Estimated by a model fitted to DFT

ML-predicted r2SCAN+rVV10 gives sodium lutetium sulfide (10-14) on top of potassium peroxide (110) a separation work of 0.79 J/m².
ML-predicted r2SCAN+rVV10 predicts that TmAu(111) on top of V8N(100) has a separation work of 3.27 J/m².